## a-Sn-Al-In-O (cation ratio Sn:Al:In = 44:36:20)
ML-r2SCAN results
remark: a learned potential made the glass
static dielectric constant: 13.0